Calculated results with some random noise added

approximate r²SCAN gives migration of the vanadium interstitial in diamond-cubic elemental silicon [Fd-3m] (q = 0, unpaired electrons: 1) (remark: If the spin changes on the way, to 5 unpaired electrons, the barrier in r2SCAN could be as low as 1.18 eV; In HSE06 the form with 5 unpaired electrons is 0.09 eV lower, and its own barrier is 1.00 eV; If the spin changes on the way, to 3 unpaired electrons, the barrier in r2SCAN could be as low as 1.38 eV; If the spin changes on the way, to 3 unpaired electrons, the barrier in HSE06 could be as low as 1.12 eV) a 3D migration barrier of 1.61 eV.